Surrogate-model predictions

Within surrogate HSE06, a vacancy of O next to interstitial N in monoclinic HfO2 [P21/c] is found to have a complex binding energy for (V_{O}–N_{i}) (q = +1) formed from V_{O} (q = +2) + N_{i} (q = -1) (energy cost of separating the pair) of 2.39 eV.
A defect pair of a Sn dopant on a Si site and a P dopant on an O site in low quartz (SiO2) was studied in estimated HSE06, where its complex binding energy for neutral pair from neutral constituents (energy cost of separating the pair) equals 1.01 eV.
A defect pair of a native N interstitial and a Li dopant on a Ga site in wurtzite GaN was studied in ML-HSE06, where its complex binding energy for (Li_{Ga}–N_{i}) (q = +1) formed from Li_{Ga} (q = 0) + N_{i} (q = +1) (energy cost of separating the pair) equals 3.47 eV.
Within estimated HSE06, Sn on Si's site next to a vacancy of Ge in zinc-blende SiGe [F-43m] (an ordered alloy) is found to have a complex binding energy for (Sn_{Si}–V_{Ge}) (q = -2) formed from Sn_{Si} (q = 0) + V_{Ge} (q = -2) (energy cost of separating the pair) of 1.3 eV.
Within surrogate HSE06, Cd on Si's site next to interstitial vanadium (V, which isn't a vacancy) in β-Si3N4 [P63/m] is found to have a complex binding energy for (Cd_{Si}–vanadium_{i}) (q = -2) formed from Cd_{Si} (q = -2) + vanadium_{i} (q = 0) (energy cost of separating the pair) of 0.58 eV.
Within ML-HSE06, a defect pair of a Zn dopant on an Al site and a P dopant on a N site in wurtzite AlN [P63mc, No. 186] is found to have a complex binding energy for neutral pair from neutral constituents (energy cost of separating the pair) of 1.25 eV.
Within ML-HSE06, a defect pair of a Sr dopant on an In site and a Sn dopant on an In site in bixbyite In2O3 [Ia-3, No. 206] is found to have a complex binding energy for (Sn_{In}–Sr_{In}) (q = 0) formed from Sn_{In} (q = +1) + Sr_{In} (q = -1) (energy cost of separating the pair) of 0.47 eV.
Within ML-estimated HSE06, a defect pair of a substitutional Pt impurity and a substitutional As impurity in cubic diamond (C) is found to have a complex binding energy for neutral pair from neutral constituents (energy cost of separating the pair) of 3.7 eV.
Al on Si's site next to interstitial N in 4H-SiC [P63mc] was studied in surrogate HSE06, where its complex binding energy for p-type limit, EF = Ev (energy cost of separating the pair) equals 1.42 eV.
Within ML-predicted HSE06, a defect pair of a Lu dopant on a Sn site and a Ga dopant on a Sn site in alpha-SnO [P4/nmm, No. 129] is found to have a complex binding energy for (Ga_{Sn}–Lu_{Sn}) (q = -2) formed from Ga_{Sn} (q = -1) + Lu_{Sn} (q = -1) (energy cost of separating the pair) of -0.13 eV.
Within ML-predicted HSE06, a defect pair of a Zr dopant on a Hf site and a Mg dopant on a Si site in zircon-type HfSiO4 is found to have a complex binding energy for neutral pair from neutral constituents (energy cost of separating the pair) of 0.27 eV.
A defect pair of a Ta dopant on a Zr site and a B dopant on a Zr site in m-ZrO2 was studied in surrogate HSE06, where its complex binding energy for (B_{Zr}–Ta_{Zr}) (q = +1) formed from B_{Zr} (q = 0) + Ta_{Zr} (q = +1) (energy cost of separating the pair) equals 0.22 eV.
Within ML-predicted HSE06, a defect pair of interstitial Be and a Sn dopant on an Al site in theta-Al2O3 is found to have a complex binding energy for (Sn_{Al}–Be_{i}) (q = +3) formed from Sn_{Al} (q = +1) + Be_{i} (q = +2) (energy cost of separating the pair) of -1.13 eV.
Within ML-estimated HSE06, a defect pair of a Si dopant on an In site and a Ca dopant on a Zn site in InGaZnO4 [P2/m, No. 10] (ordered alloy) is found to have a complex binding energy for (Ca_{Zn}–Si_{In}) (q = +1) formed from Ca_{Zn} (q = 0) + Si_{In} (q = +1) (energy cost of separating the pair) of 0.26 eV.
A defect pair of an Y dopant on a Mo site and a N dopant on a S site in molybdenite (MoS2) [P63/mmc, No. 194] was studied in surrogate HSE06, where its complex binding energy for (N_{S}–Y_{Mo}) (q = -3) formed from N_{S} (q = -1) + Y_{Mo} (q = -2) (energy cost of separating the pair) equals -0.55 eV.
A defect pair of a native O interstitial and a Lu dopant on a Hf site in ordered Hf0.5Zr0.5O2 [Pc, No. 7] (ordered alloy) was studied in ML-estimated HSE06, where its complex binding energy for (Lu_{Hf}–O_{i}) (q = +1) formed from Lu_{Hf} (q = -1) + O_{i} (q = +2) (energy cost of separating the pair) equals 0.68 eV.
A defect pair of interstitial Mn and a substitutional Cd impurity in diamond-cubic Ge [Fd-3m, No. 227] was studied in surrogate HSE06, where its complex binding energy for (Cd_{Ge}–Mn_{i}) (q = +1) formed from Cd_{Ge} (q = -2) + Mn_{i} (q = +2) + h⁺ (energy cost of separating the pair) equals 1.44 eV.
A defect pair of a Mg dopant on an In site and a Ge dopant on an In site in zinc-blende InP was studied in ML-predicted HSE06, where its complex binding energy for (Ge_{In}–Mg_{In}) (q = 0) formed from Ge_{In} (q = +1) + Mg_{In} (q = -1) (energy cost of separating the pair) equals 0.29 eV.
A defect pair of interstitial vanadium and interstitial H in zinc-blende GaAs was studied in ML-estimated HSE06, where its complex binding energy for n-type limit, EF = Ec (energy cost of separating the pair) equals 1.16 eV.
Within ML-estimated HSE06, Al on Ga's site next to interstitial N in beta-Ga2O3 [C2/m] is found to have a complex binding energy for (Al_{Ga}–N_{i}) (q = +1) formed from Al_{Ga} (q = 0) + N_{i} (q = +1) (energy cost of separating the pair) of 0.08 eV.
Within ML-estimated HSE06, a defect pair of a Re dopant on a La site and a F dopant on an O site in rhombohedral LaAlO3 [R-3c, No. 167] is found to have a complex binding energy for (F_{O}–Re_{La}) (q = -2) formed from F_{O} (q = +1) + Re_{La} (q = -3) (energy cost of separating the pair) of 0.69 eV.
A defect pair of a Mg dopant on a W site and a Ba dopant on a W site in 2H-WS2 was studied in ML-predicted HSE06, where its complex binding energy for neutral pair from neutral constituents (energy cost of separating the pair) equals 2.25 eV.
Within surrogate HSE06, a defect pair of interstitial Li and a Si dopant on an O site in wurtzite ZnO is found to have a complex binding energy for (Si_{O}–Li_{i}) (q = +3) formed from Si_{O} (q = +2) + Li_{i} (q = +1) (energy cost of separating the pair) of -0.36 eV.
Within surrogate HSE06, a defect pair of a Se dopant on an O site and a Mg dopant on a Ge site in hexagonal GeO2 is found to have a complex binding energy for (Mg_{Ge}–Se_{O}) (q = -1) formed from Mg_{Ge} (q = -1) + Se_{O} (q = 0) (energy cost of separating the pair) of 1.58 eV.